Estimates, from a fitted model

# ML-estimated elastic constant C44 [GPa]; ML-estimated volume per atom [Å³ per atom]; ML-estimated thermal conductivity [W/(m K)]; ML-estimated melting point T_m [K]
Ga8 Mn4 Sm1: 52, 15.9, 9.0, 1200
Bi0.89Sb0.11: 15, 35, 8.0, 570
Mo0.6O0.4: 100, 12.0, 13.6, 1800
Mo3Sb5.49Te1.51 (Im-3m): 74, 22, 4.03, 1500
Be2FeTeCl11: 6.5, 26, 1.06, 470
Al6 Ce1: 52, 19.8, 28.6, 1500
Ag2 F11 Ge2 K1: 12, 14.3, 0.89, 660
Se0.93Te0.07: 19, 28, 0.96, 520
B2 C1 Fe2 Ho1: 71, 10.8, 15.9, 2000
MgCd2V2S11Rh2: 32, 19.9, 1.81, 1300
Cu0.92Au0.08: 74, 12.2, 240, 1300
Cr1 N1 O4: 28, 11.9, 4.15, 900
Au1 I3: 8, 38, 0.71, 500
Cr1 Ga2: 43, 14.8, 12.1, 1000
Au4 Ni1: 54, 15.7, 101, 1200
Al1 Nb1 Ti1: 67, 17.0, 13.7, 1900